| Compound | Symmetry | System | Functional | Remark | Result |
|---|---|---|---|---|---|
| hafnium-copper metallic glass (74 at.% Hf and 26 at.% Cu) | - | - | ML-r2SCAN meta-GGA | a learned potential made the glass; the modulus is about 15% above a fully relaxed glass's | Young's modulus 87 GPa |
| monoclinic ordered CuSn₀.₅Si₀.₅SeS(100) surface | C2 | from the bulk band edges | ML-HSE06 hybrid DFT | - | ionization energy 5.12 eV |
| amorphous Zr46Fe32La22 oxide | - | - | ML-r2SCAN+rVV10 | a learned potential made the glass | density 5.62 g/cm³ |
| cubic Cd₂Cr₃IrS₈ | P4₃32 | neutral V_S, S-rich limit | ML-r2SCAN meta-GGA | - | formation energy 3.08 eV |
| NiAl(110) on CdF2(110) (fluorite structure) | - | - | ML-r2SCAN+rVV10 | this method failed a lab check | work of separation 1.37 J/m² |
| orthorhombic Li₃Ba₂VN₄ | Ima2 | - | ML-r2SCAN meta-GGA | - | electron effective mass 1.50 electron masses |
| Au₂Pb/4H-SiC(000-1) metal-semiconductor junction | - | - | ML-r2SCAN with HSE06 band edges | this method failed a lab check | electron barrier 1.40 eV |
| amorphous germanium-silicon-selenium-sulfur (3 at.% Ge, 20 at.% Si, 58 at.% Se and 19 at.% S) | - | - | ML-r2SCAN with HSE06's shift | a learned potential made the glass; this method failed a lab check | estimated Tauc gap 1.97 eV |
| Pt in hcp Co at 900 K | - | - | ML-r2SCAN meta-GGA | - | free energy of segregation to grain boundaries -0.24 eV |
| rhombohedral MnSi(BO₃)₂ | R-3 | - | ML-r2SCAN+U | - | electron effective mass 5.2 electron masses |
| triclinic TaSbTe₂SeBr₇ | P-1 | - | ML-r2SCAN+rVV10 | - | hole mass 2.99 m_e |
| ScGa3S6 | P-31c | Ga and Sc on each other's sites, charge: 0 | ML-r2SCAN+rVV10 | - | energy to exchange two nearby atoms 0.88 eV |
| tetragonal NbO(AsO₄) | P4/n | Hᵢ | ML-DD-RSH-CAM | further charges may be stable | transition level above valence band (+1/0) 4.76 eV |
| monoclinic Rb₆Br₂Cl₃F | C2/m | V_F migration, ion charge: -1, path: the easiest | ML-r2SCAN+rVV10 on a learned potential's paths | - | migration barrier 0.98 eV |
| LaCuOS(001) deposited on B₆As(01-12) | - | - | ML-r2SCAN+rVV10 | this method failed a lab check | work of separation 2.14 J/m² |
| interface of BiAl₀.₇₅Sc₀.₂₅O₃ with Ba₀.₅Pb₀.₅SnO₃, coherently strained to (001)-oriented CaZr₀.₅Ti₀.₅O₃ | - | - | an ML model of a dielectric-dependent hybrid + spin-orbit coupling | this method failed a lab check | electron barrier from the first layer into the second -0.55 eV |
| cubic nickel | Fm-3m | gold dissolved at low concentration | ML-r2SCAN meta-GGA | - | heat of solution from its element 0.87 eV |
| orthorhombic Ba₂SnSe₃F₂ | Pnma | - | ML-HSE06 hybrid DFT | - | electronic permittivity 4.55 |
| P4132 Ta3Al2C(110) on Pmn21 AgCd2GaS4(100) | - | - | ML-r2SCAN+rVV10 with HSE06 band edges | this method failed a lab check | electron barrier 0.35 eV |
| tetragonal ordered Cu₅Pd₆Se₀.₂₅S₀.₇₅ | I4mm | - | ML-r2SCAN+rVV10 | - | estimated band gap 0.00 eV |
| interface of InP with ZnCdSe (Zn fraction 0.625), coherently strained to (110)-oriented GaAs₀.₅P₀.₅ | - | - | ML-HSE06 + spin-orbit coupling | this method failed a lab check | hole barrier from the first layer into the second 0.50 eV |
| tetragonal Cs₂CdSnSe₄(001) surface | I-42m | from the bulk band edges | ML-HSE06 hybrid DFT | - | ionization energy 4.12 eV |
| rhombohedral Tl₃O₄F | R-3m | - | ML-r2SCAN meta-GGA | - | bulk modulus 108 GPa |
| a-Si₂₃.₁Mg₁₂.₅Al₂.₃O₆₂.₁ | - | - | ML-r2SCAN+rVV10 | a learned potential made the glass | formation energy -2.99 eV/atom |
| tetragonal LiMg₂InTe₄(102) surface | I-42m | - | ML-r2SCAN meta-GGA | - | ionization energy 5.77 eV |
| ScInN2 | R-3m | at 300 K | ML-r2SCAN meta-GGA | - | isotopically pure lattice thermal conductivity 13.1 W/(m K) |
| single-layer MoSi₂N₄ in contact with Ga(010) | - | - | ML-r2SCAN+rVV10 | - | unrelaxed work of separation 0.25 J/m² |
| Ti3Ir on Si(110), with segregated In | - | - | ML-r2SCAN meta-GGA | - | interface energy 0.21 J/m² |
| orthorhombic Zr₃BSe | Cmcm | - | ML-r2SCAN meta-GGA | - | shear modulus 83 GPa |
| cubic LaAlO₃(110)/Ga₄GeO₈(20-1) stack | - | - | ML-r2SCAN+rVV10 with HSE06 band edges | - | valence offset (film less substrate) 0.90 eV |
| monolayer InSe on NiSi2(110) | - | - | ML-r2SCAN+rVV10 | - | unrelaxed work of separation 0.33 J/m² |
| tetragonal Mg₅Zn₄Pd | P4/mmm | - | ML-r2SCAN meta-GGA | - | plasma frequency 7.52 eV |